Zr7Zn8Ag16PbS32 (Pmn21) / ML-r2SCAN + spin-orbit coupling / valence-band spin-splitting constant: 0.0830 eV Å
NbCs3Se4 (I-43m, #217) / ML-r2SCAN + spin-orbit coupling / valence-band spin-splitting constant: 0.0574 eV Å
PdNa2H6 (Fm-3m, #225) / ML-r2SCAN + spin-orbit coupling / valence-band spin-splitting constant: 0.0000 eV Å
perite (BiPbO2Cl) / ML-r2SCAN + spin-orbit coupling / valence-band spin-splitting constant: 0.0000 eV Å
K2In2B2Mo4O18H2 (P-1, #2) / ML-r2SCAN + spin-orbit coupling / valence-band spin-splitting constant: 0.0000 eV Å
Si4Te9As4S3 (R-3) / ML-r2SCAN + spin-orbit coupling / valence-band spin-splitting constant: 0.0000 eV Å
Y2Te4SO14 (P-1, #2) / ML-r2SCAN + spin-orbit coupling / valence-band spin-splitting constant: 0.0000 eV Å
SrLiBS3 (Pnma, #62) / ML-r2SCAN + spin-orbit coupling / valence-band spin-splitting constant: 0.0000 eV Å